Estimates, from a fitted model

Columns: ML-estimated heat conductivity [W/mK]; ML-estimated Debye temperature [K]; ML-estimated energy of formation [eV/atom]
phosphorus pentachloride: 1.2 160 -0.75
Gd0.8Er0.2CuSb2: 13 212 -0.70
TbIrSe2O: 2.5 217 -1.59
NaEuCuO3: 3.6 361 -2.15
BeSnP2: 19 441 -0.28
Tb6FeP2: 1.7 248 -0.80
iodine monofluoride: 1.2 138 -0.87
CeFe4Ge12: 2.8 376 -0.22
LiTlTe (Pnma, no. 62): 0.63 134 -0.65
AuCdF6Na: 1.4 237 -1.93
BiTe0.43Se0.0168S0.5432O0.01: 0.50 153 -0.26
KLuMo0.2W1.8O8: 2.8 297 -2.65
K2LiGaP2: 2.3 322 -0.68
Yb3Ga5O12: 5.9 507 -2.86
Rb2Mo3SeS13: 1.3 192 -0.66
La2TeBr0.08I1.92: 6.4 136 -1.72